ordered Sr0.25Ca0.75As2O6 (I-42m), single Ca ↔ As site swap, charge: 0 | ML-r2SCAN | ΔE for site exchange of a nearby atom pair 4.30 eV
Sn2SiSe4 (P21/c), single Si ↔ Sn site swap, charge: 0 | ML-r2SCAN+rVV10 | ΔE for site exchange of a nearby atom pair 2.10 eV
Sc2RuPt3 (P63/mmc), Pt and Ru on each other's sites, charge: 0 | ML-r2SCAN | ΔE for site exchange of a nearby atom pair 0.22 eV
AuSi (Pnma), single Au ↔ Si site swap, charge: 0 | ML-r2SCAN | ΔE for site exchange of a nearby atom pair 1.19 eV
ordered CaCd0.5Zn0.5S2 (I-42m), single Cd ↔ Ca site swap, charge: 0 | ML-r2SCAN | ΔE for site exchange of a nearby atom pair -0.27 eV
TaNi3 (P-6m2), single Ni ↔ Ta site swap, charge: 0 | ML-r2SCAN | ΔE for site exchange of a nearby atom pair 1.58 eV
Nb3Sc4Ge2 (P-62m), single Sc ↔ Ge site swap, charge: 0 | ML-r2SCAN | ΔE for site exchange of a nearby atom pair 2.26 eV
Sc6MgSn (P21), single Mg ↔ Sc site swap, charge: 0 | ML-r2SCAN | ΔE for site exchange of a nearby atom pair 0.12 eV
TiAs2 (Fddd), single As ↔ Ti site swap, charge: 0 | ML-r2SCAN | ΔE for site exchange of a nearby atom pair 3.83 eV
In3ZrS6 (P21/m), single Zr ↔ In site swap, charge: 0 | ML-r2SCAN | ΔE for site exchange of a nearby atom pair 0.20 eV
P2FeMgSe4 (I-42m), single P ↔ Fe site swap, charge: 0 | ML-r2SCAN | ΔE for site exchange of a nearby atom pair 1.79 eV
LiGa5S8 (C2), single Ga ↔ S site swap, charge: 0 | ML-r2SCAN+rVV10 | ΔE for site exchange of a nearby atom pair 4.64 eV